monolayer MoTe2 on ZrSiSe by ML-r2SCAN+rVV10 with HSE06 band edges (remark: this method failed a lab check) -> electron barrier 1.16 eV
MgTi7Cr2Mo14 (C2/m) by ML-r2SCAN meta-GGA -> bulk modulus 186 GPa
tetragonal Ga₂AsS (P4/mmm, no. 123) by ML-r2SCAN meta-GGA -> phonon-limited resistivity at 300 K 18.4 μΩ cm
Al₀.₀₆₂₅Ga₀.₉₃₇₅As₀.₁₂₅Sb₀.₈₇₅/AlGaSb (Al fraction 0.125) heterostructure, pseudomorphic on In₀.₇₅Ga₀.₂₅As(110) by ML-HSE06 + SOC (remark: this method failed a lab check) -> hole barrier from the first layer into the second -0.08 eV
GeSn (Sn fraction 0.125)/InP heterostructure, pseudomorphic on GaSb(001) by ML-HSE06 + SOC (remark: this method failed a lab check) -> hole barrier from the first layer into the second 0.93 eV
monoclinic Li₂BeSiTe₄ (Pc, no. 7) by ML-HSE06 hybrid DFT -> estimated band gap 2.25 eV
triclinic Mg₇GeAs₁₅O₃₁(OH) (P1, no. 1) by ML-r2SCAN+U -> estimated band gap 3.56 eV
triclinic strontium aluminum nitride (Sr₃Al₃N₅) (P1̄, no. 2) by ML-HSE06 hybrid DFT -> electronic permittivity 4.67